{"compound": "Si (100) covered by LaOS (201), lattice match 3", "method": "ML-r2SCAN+rVV10 with HSE06 band edges", "valence band offset of the film with respect to the substrate [eV]": -0.54}
{"compound": "Fm-3m SrO(100) on Fm-3m NiO(100)", "method": "ML-r2SCAN+rVV10 with HSE06 band edges", "valence band offset of the film with respect to the substrate [eV]": -0.63}
{"compound": "ScAlN2 (110) [wurtzite (10-10)] covered by AgScSe2 (10-10)", "method": "ML-r2SCAN+rVV10 with HSE06 band edges", "valence band offset of the film with respect to the substrate [eV]": 1.52}
{"compound": "Hf2N2S (01-11) covered by InGaSb2 (100) [zincblende (110)]", "method": "ML-r2SCAN+rVV10 with HSE06 band edges", "valence band offset of the film with respect to the substrate [eV]": 1.11}
{"compound": "SrO (100) covered by SrBr2 (001)", "method": "ML-r2SCAN+rVV10 with HSE06 band edges", "valence band offset of the film with respect to the substrate [eV]": -1.06}
{"compound": "cubic ZrO2 (110) covered by BaS (100)", "method": "ML-r2SCAN+rVV10 with HSE06 band edges", "valence band offset of the film with respect to the substrate [eV]": 1.24}
{"compound": "P-3m1 Pr2O2Se(01-11) on Fm-3m PbS(100)", "method": "ML-r2SCAN+rVV10 with HSE06 band edges", "remark": "4f levels left out", "valence band offset of the film with respect to the substrate [eV]": -0.90}
{"compound": "InSe (0001) (P63/mmc) covered by PbZrO3 (001)", "method": "ML-r2SCAN+rVV10 with HSE06 band edges", "valence band offset of the film with respect to the substrate [eV]": -0.01}
{"compound": "BaSnO3 (110) covered by AlInP2 (112) [zincblende (110)]", "method": "ML-r2SCAN+rVV10 with HSE06 band edges", "valence band offset of the film with respect to the substrate [eV]": 2.78}
{"compound": "R-3m NaInS2(10-14) on I4/mmm K2HgO2(001)", "method": "ML-r2SCAN+rVV10 with HSE06 band edges", "valence band offset of the film with respect to the substrate [eV]": -0.05}
{"compound": "CuInSe2 (101) covered by BiInO3 (010)", "method": "ML-r2SCAN+rVV10 with HSE06 band edges", "valence band offset of the film with respect to the substrate [eV]": -1.74}
{"compound": "AgAlO2 (10-10) covered by LaFeO3 (100)", "method": "ML-r2SCAN+rVV10 with HSE06 band edges", "valence band offset of the film with respect to the substrate [eV]": -0.52}